Estimates, from a fitted model

# ML-estimated band-gap energy [eV]; ML-estimated Young's modulus [GPa]; ML-estimated atomic volume Ω [Å^3]; ML-estimated Debye temperature Θ_D [K]; ML-estimated formation enthalpy [eV/atom]
Ti3Br8 1.53 26.4 27.6 160 -1.42
Na2GeGa2O6 4.46 84 13.34 410 -2.14
RbSiPbO3F 4.42 61 17.10 270 -2.51
Ca2CoAg2(SO)2 1.86 93 16.00 270 -1.56
Cs0.96Rb0.04Mn2S3 1.59 33.8 26.1 200 -1.17
SnFeTe3 0.35 40.5 28.4 160 -0.21
PrCuHgS3 1.83 70 21.6 230 -1.15
Al0.64In0.36P 2.35 107 22.1 410 -0.59
ZnInPS [R3m, rhombohedral] 2.12 85 22.7 310 -0.66
Rb2TiCu1.8Ag0.2S4 2.18 49.9 23.3 250 -1.18
Li2TiMoO6 3.18 140 10.26 520 -2.54
Sn0.88In0.12O2 3.85 237 11.87 510 -1.96
Ti0.9P0.1O2 3.26 187 11.32 620 -3.20
TaKS3 1.12 45.7 23.9 220 -1.27
Er2Si1.84Ge0.16O7 6.83 189 12.47 500 -3.53
Ba3CoP3 0.65 60 28.3 240 -1.07